Approximate values: calculated results with some random noise added.

The binding energy Eb (neutral defects, energy released on pairing) for Cl on Te's site next to Cl on Te's site in ZnTe (F-43m) (remark: the host may rearrange around Cl_Te–Cl_Te(0)), according to approximate DFT-HSE06, is 1.11 eV.
Q: What is the approximate DFT-HSE06 binding energy Eb (neutral defects, energy released on pairing) for Al on Zn's site next to a vacancy of Se in zinc-blende ZnSe (F-43m) (remark: the host may rearrange around Al_Zn–v_Se(0))? A: -0.1 eV.
Approximate DFT-HSE06 predicts the binding energy Eb (neutral defects, energy released on pairing) for a nitrogen–scandium defect pair (N_O–Sc_Hf) in m-hafnium dioxide to be about 1.1 eV.
Turning to a gallium–gallium defect pair (Ga_In–Ga_In) in bixbyite indium sesquioxide, the approximate DFT-HSE06 binding energy Eb (neutral defects, energy released on pairing) amounts to 0.15 eV.
Next is a nitrogen–silicon defect pair (N_O–Si_Al) in theta-aluminium oxide, where approximate DFT-HSE06 puts the binding energy Eb (neutral defects, energy released on pairing) at 4.71 eV.
Result for B on C's site next to P on C's site in C (Fd-3m), approximate DFT-HSE06 level, binding energy Eb (neutral defects, energy released on pairing): 5.47 eV.
Method: approximate DFT-HSE06; property: binding energy Eb (neutral defects, energy released on pairing); structure: B on Ge's site next to Sb on Ge's site in diamond-cubic Ge (Fd-3m); value: about 0.80 eV.
What does approximate DFT-HSE06 give for the binding energy Eb (neutral defects, energy released on pairing) of a gallium–phosphorus defect pair (Ga_Si–P_Ge) in zinc-blende SiGe (ordered mixed crystal)? about 1.80 eV.
Based on approximate DFT-HSE06, the binding energy Eb (neutral defects, energy released on pairing) for an oxygen–yttrium defect pair (O_N–Y_Al) in wurtzite aluminium nitride (#186) is estimated at about 0.9 eV.
With exchange and correlation described by approximate DFT-HSE06, the binding energy Eb (neutral defects, energy released on pairing) for a titanium–vacancy defect pair (Ti_Hf–Va_O) in hafnium(IV) silicate (HfSiO4) (#141) is about 0.5 eV.
Evaluating the binding energy Eb (neutral defects, energy released on pairing) for Zn on Ga's site next to a vacancy of Ga in β-Ga2O3 (C2/m) (remark: Zn_Ga–v_Ga can rearrange into a lower defect; v_Ga can rearrange into a lower defect) with approximate DFT-HSE06 gives 0.64 eV.
We consider a magnesium–copper defect pair (Mg_Al–Cu_i) in alpha-aluminium oxide (remark: Mg_Al–Cu_i can rearrange into a lower defect), for which the approximate DFT-HSE06 binding energy Eb (neutral defects, energy released on pairing) is 7.84 eV.
Next is a silicon–silicon defect pair (Si_As–Si_B) in c-boron monoarsenide, where approximate DFT-HSE06 puts the binding energy Eb (neutral defects, energy released on pairing) at 3.18 eV.
According to approximate DFT-HSE06, the binding energy Eb (neutral defects, energy released on pairing) for a magnesium–magnesium defect pair (Mg_C–Mg_C) in cubic diamond (carbon) equals about 2.7 eV.
Within the approximate DFT-HSE06 approximation, the binding energy Eb (neutral defects, energy released on pairing) for a chlorine–hydrogen defect pair (Cl_Te–H_i) in zinc-blende ZnTe takes the value 2.9 eV.
The entry for a phosphorus–vacancy defect pair (P_Si–Va_N) in beta-trisilicon tetranitride (#176) (remark: P_Si–v_N can rearrange into a lower defect) records the approximate DFT-HSE06 binding energy Eb (neutral defects, energy released on pairing) as 3.9 eV.
